Estimated by a model fitted to DFT

A chlorine atom occupying a nitrogen site paired with substitutional manganese on the boron sublattice in cubic BN was studied in ML-estimated HSE06 (remark: shallow levels aren't counted), where its energy of the +3/+2 transition below the conduction band bottom equals 5.67 eV.